Ta5Tl3Co3GeC8 [P3m1] was studied in ML-DFT (r2SCAN), where its ωp equals 2.69 eV.
cubic La2O3(110) covered by trigonal Sb2Te(0001) was studied in ML-r2SCAN+rVV10 (remark: this method failed a lab check), where its ideal work of separation (W_sep) equals 0.43 J m⁻².
Within an ML model of the study of adsorption in HSE06+D4 (starting from r2SCAN's structures), the (10-12) face of MoRh5Pt3 [P-3m1] is found to have a HSE06-D4 adsorption energy of CO of -2.38 eV.
amorphous Ta38La25Al22Hf15 oxide was studied in ML-r2SCAN with HSE06's shift (remark: a learned potential made the glass; this method failed a lab check), where its predicted Tauc bandgap Eg equals 5.05 eV.
Within ML-hybrid DFT (HSE06), Fe on Mg's site in CuMg2InS4 [I-42m] (remark: further charges may be stable) is found to have a (−/0) defect level above the top of the valence band of 2.51 eV.
cubic BaSe(100) covered by monoclinic CuAl(001) was studied in ML-r2SCAN+rVV10 (remark: this method failed a lab check), where its ideal work of separation (W_sep) equals 0.97 J m⁻².
Sc2NiGaGe5 [Amm2] was studied in ML-DFT (r2SCAN), where its shear elastic modulus equals 57 GPa.
Within ML-r2SCAN+rVV10, Mn2SiSe4 [Pnma] is found to have an E_f of -0.75 eV per atom.